Calculated results with some random noise added

{"compound": "beta-Si3N4", "space_group": "P63/m", "system": "Mg on Si's site next to interstitial H", "method": "approximate DFT-HSE06", "E_b for Fermi energy at mid-gap (> 0 is attractive) [eV]": 1.61}
{"compound": "4H-SiC", "system": "boron–gallium complex (B_{Si}–Ga_{Si})", "method": "approximate DFT-HSE06", "E_b for neutral pair from neutral constituents (> 0 is attractive) [eV]": 0.39}